| Crystal | Space group | Theory | Energy of the lowest plasmon mode [eV] |
|---|---|---|---|
| B₆CaNi₁₂ | No. 166 | ML-r2SCAN | 15.2 |
| As₂Ge₃Sb | No. 42 | ML-r2SCAN+rVV10 | 17.0 |
| Al₄Ba₂CuGe₇Si₂Sr₄ | No. 115 | ML-r2SCAN | 12.8 |
| Au₂MgNi | No. 123 | ML-r2SCAN | 12.4 |
| ScTaCo2 | P4/mmm | ML-r2SCAN | 16.5 |
| Cr₁₆Ge₁₂Y | No. 217 | ML-r2SCAN | 18.9 |
| Ca₃O₈Sc₄ | No. 212 | ML-r2SCAN | 1.9 |
| BaIrY₃ | No. 11 | ML-r2SCAN | 10.4 |
| NbSc4Si2 | P42/mnm | ML-r2SCAN | 15.8 |
| B₃CaSi | No. 11 | ML-r2SCAN | 17.3 |
| La₆SbZn₂₃ | No. 225 | ML-r2SCAN | 12.5 |
| InNbTa₄ | No. 216 | ML-r2SCAN | 19.8 |
| BaSc3Ru2 | P4/mmm | ML-r2SCAN | 10.4 |
| CaMg₂Si₄ | No. 84 | ML-r2SCAN | 14.3 |
| ordered PtGa₀.₅Al₀.₅ | No. 123 | ML-r2SCAN | 19.0 |
| CaMnNi₄Ti₂Zn₅Zr | No. 139 | ML-r2SCAN | 14.0 |